Estimates, from a fitted model

Columns: ML-estimated formation enthalpy [eV per atom]; ML-estimated hardness [GPa]
Tb2Zr2O7 (terbium zirconium oxide) = -3.84 12.7
Nd3O4 (neodymium oxide) = -3.75 6.3
CaAlSnO4F [C2/c] = -3.01 6.9
V2S2O7 = -1.84 5.5
Zn3(NbSe4)2 [P-4n2] = -0.80 2.82
KNdZn2F8 (potassium neodymium zinc fluoride) = -3.29 2.37
AgGe = 0.09 2.06
CrC2 [P6/mmm] = 0.28 20.4
P5S2 = -0.17 1.86
intermetallic InRu = -0.06 2.82
Mo3O4 (molybdenum oxide) = -1.79 10.8
KTiFe2HO5 = -2.07 5.2
MnH4 (manganese hydride) = 0.01 2.84
TbPrSb2O8 = -2.66 6.9
BaHfTi4O11 = -3.42 8.5
Hf3P4 (hafnium phosphide) = -1.25 8.8
Ni7Se8 (nickel selenide) = -0.36 1.67
intermetallic Nb5In3 [P6_3/mcm] = -0.08 4.67
Ba4Sn3O10 (barium tin oxide) = -2.63 7.9
NBr = 0.23 0.54
Tb1.94In0.06SO2 = -3.61 6.6
Br3CdK = -1.48 0.395
intermetallic BaNi5 [P6/mmm] = -0.08 3.60
Dy2Co2Tc2Ag2O11 = -1.97 7.1
Be3P2 (beryllium phosphide) = -0.49 9.0
Cs3CrI6 (cesium chromium iodide) = -1.31 0.74
Cs3AlAs3F21 = -2.76 1.49
NaRb2NdCl6 (sodium rubidium neodymium chloride) = -2.43 0.67
Ca2Y4TiPb4O18 = -2.62 7.0
SnTe6Ag8 [F-43m] = -0.17 0.85
Cs2RuCl6 (cesium ruthenium chloride) = -1.54 1.14
CoH3 = 0.09 5.0